Machine-learning estimates for possibly hypothetical materials

At the ML-DD-RSH-CAM level, Se_{Sb} in lithium hexafluoroantimonate(V) (LiSbF6) [R-3, rhombohedral] (remark: further charges may be stable) shows a transition level above valence band (+1/0) of 6.25 eV.

According to ML-r2SCAN+rVV10 with HSE06 band edges, K_{i} in KPS [Pnma, orthorhombic] (remark: further charges may be stable) has a transition level above valence band (+1/0) of 2.11 eV.

According to ML-DD-RSH-CAM, In_{Zn} in ordered BaHg0.5Zn0.5Se2 [I-42m, tetragonal] (remark: further charges may be stable) has a transition level above valence band (+1/0) of 2.19 eV.

According to ML-HSE06, Vac_{N} in GeN2 [I-4m2, tetragonal] (remark: further charges may be stable) has a transition level above valence band (+1/0) of 1.41 eV.

At the ML-DD-RSH-CAM level, Al_{Zn} in ordoñezite (zinc antimonate) (remark: further charges may be stable) shows a transition level above valence band (+1/0) of 4.02 eV.

At the ML-HSE06 level, Br_{O} in Mg3Fe2O5 (magnesium iron oxide) [P-1, triclinic] (remark: further charges may be stable) shows a transition level above valence band (+1/0) of 3.02 eV.

At the ML-DD-RSH-CAM level, In_{Cd} in ordered Mg0.125Cd0.875O [P3m1, trigonal] (remark: further charges may be stable) shows a transition level above valence band (+1/0) of 2.28 eV.

At the ML-r2SCAN+rVV10 with HSE06 band edges level, Vac_{S} in ordered Sb2Se0.5S2.5 [C2/m, monoclinic] (remark: further charges may be stable) shows a transition level above valence band (+1/0) of 0.68 eV.

According to ML-HSE06, Se_{Sb} in gallium antimonide (GaSb) [F-43m, cubic] (remark: further charges may be stable) has a transition level above valence band (+1/0) of 0.82 eV.

At the ML-HSE06 level, Vac_{P} in gallium(III) phosphide (GaP) [P63mc, hexagonal] (remark: further charges may be stable) shows a transition level above valence band (+1/0) of 1.06 eV.

According to ML-r2SCAN with HSE06 band edges, Ti vacancy in Sn5Zr2Ti3O15 [Pmm2] (remark: further charges may be stable) has a transition level above valence band (+1/0) of 0.13 eV.

According to ML-HSE06, Co_{O} in cuprous aluminate (CuAlO2) [I-4m2, tetragonal] (remark: further charges may be stable) has a transition level above valence band (+1/0) of 0.84 eV.